1. YGaTeO6 (P-31c): ML-GW (G0W0 from r2SCAN) predicted band gap 6.1 eV
2. Ca5In2P6 (Pbam): ML-r²SCAN low-frequency dielectric constant 16
3. amorphous Sb38Bi22Se40: ML-r2SCAN with HSE06's shift (remark: a learned potential made the glass; this method failed a lab check) predicted optical band gap (Tauc) 0.7 eV
4. a-Ti0.41Si0.33P0.24Na0.02O2.09: ML-r2SCAN with HSE06's shift (remark: a learned potential made the glass; this method failed a lab check) predicted optical band gap (Tauc) 4.4 eV
5. Ti4V5Sb6As2 (Pnma), As migration by the vacancy mechanism, path: the easiest: ML-r2SCAN on a learned potential's paths barrier height for migration 1.9 eV
6. GaAs (100)/TaIr3 interface: ML-r2SCAN with HSE06 band edges (remark: this method failed a lab check) n-SBH 0.6 eV
7. Os (0001) on Sr2TiO4 (001): ML-r2SCAN+rVV10 with HSE06 band edges n-SBH 1.0 eV
8. Zr (P6/mmm), Cr at infinite dilution: ML-r²SCAN solution energy relative to the elemental solute 0.8 eV
9. Sc2TiGeAl (P4/mmm): ML-r²SCAN G-modulus 60 GPa
10. amorphous Co63B27C10: ML-r²SCAN (remark: a learned potential made the glass) gravimetric density 7.8 g/cm3
11. MgPt2Si2 (P4/nmm), (102) face: ML-r2SCAN+rVV10 surface energy γ 1.3 J/m2
12. Tl2HfSe3 (P21/m), Ta on Hf's site, in the growth that favours it most: ML-r2SCAN+rVV10 with HSE06 band edges (remark: further charges may be stable) midgap formation energy 0.7 eV
13. Be2GeSiP4 (Pc), (10-2) face: ML-r2SCAN+rVV10 IP 5.5 eV
14. Dy4TlZn8In3Se10S6 (P2_1/m), temperature: 300: ML-r2SCAN+rVV10 isotopically pure average lattice thermal conductivity at room temperature (r2SCAN, BTE) 0.7 W m⁻¹ K⁻¹
15. RuAl (110) [Pm-3m]/Ag2ZnSnS4 (001) [I-42m] interface: ML-r2SCAN+rVV10 (remark: this method failed a lab check) work of separation (WoS) 1.7 J/m2
16. a-Sb0.34Si0.27Ge0.22S0.17: ML-r2SCAN with HSE06's shift (remark: a learned potential made the glass; this method failed a lab check) predicted optical band gap (Tauc) 0.5 eV
17. Pd (I4/mmm), Si at infinite dilution: ML-r²SCAN solution energy relative to the elemental solute -1.9 eV
18. a-Ge0.5Se0.24Te0.18Sb0.05Sc0.03: ML-r2SCAN+D3 (remark: a learned potential made the glass) predicted band gap Eg excluding band-tail states 1.2 eV
19. Hf4Os2C (Fd-3m): ML-r²SCAN G-modulus 97 GPa
20. Sn24Al7WTe32 (R3m): ML-r2SCAN+rVV10 G-modulus 18 GPa
21. GaAs0.25Sb0.75/Al0.0625Ga0.9375P0.125Sb0.875 heterojunction, pseudomorphic on GaSb(001): ML-HSE06 with spin–orbit coupling (remark: this method failed a lab check) valence-band edge of GaAs0.25Sb0.75 above that of Al0.0625Ga0.9375P0.125Sb0.875 0.0 eV
22. Y2MnSi (Amm2), neutral Si vacancy, Si-rich: ML-r²SCAN E_form 2.8 eV
23. Tl (0001) on ZnO (11−20): ML-r2SCAN+rVV10 (remark: this method failed a lab check) interfacial cleavage energy 0.8 J/m2
24. YbBiO3 (Pnma): ML-HSE06 optical dielectric constant 4.9